ML-r2SCAN gives Ca2Sb2O6(O2) [P-1] an electronic dielectric constant of 3.4.
ML-r2SCAN gives AgGaSSe [I212121] an electronic dielectric permittivity ε_el (r2SCAN meta-GGA) of 6.9.